Predictions of a model fitted to DFT for possibly hypothetical materials (not calculations)

According to ML-r2SCAN, BIr8Rh2W3 (P-3m1) has a universal anisotropy index of 0.176.
According to ML-r2SCAN+U, Mn2V8CoNiO24 (C2/c) has a universal anisotropy index of 0.229.